Estimates, from a fitted model

For each compound: ML-estimated hardness [HV]; ML-estimated formation enthalpy [eV atom⁻¹]
Sb2Te2Pb2S3 = 44 -0.34
Ti2Al0.63Sn0.37C = 500 -0.77
GdNi3B = 640 -0.46
Ti0.02V0.98C = 3200 -0.54
Nb2Ge = 1000 -0.47
CaErCsTe3 = 140 -1.6
Na6ScBr9 = 59 -1.9
Sn2.63La0.37GeSb2Se8 = 110 -0.49
Ti0.31Al0.69C = 1600 -0.37
MnSbSe = 200 -0.47
Mg2AgAlGe2 = 400 -0.23
Tb3B5O12 = 1400 -3.3
K9TbTe6 = 60 -1.3
Nb4RhN3 = 1100 -1.0
NH4H2VO4 = 110 -1.2
CaSnRh = 430 -0.71
LiTiAg3S4 [P-43m] = 180 -0.79
Nb0.6Hf0.4Ge0.93 = 773 -0.66
CrMnCoPtS = 390 -0.49
CrMnFeCoRh = 260 -0.16
TaCr2B3 = 2400 -0.58
HfNbBaTiVC5 = 1800 -0.62
Nb2.24Mn0.76 = 713 -0.05
Sm3Fe5O12 = 1100 -2.6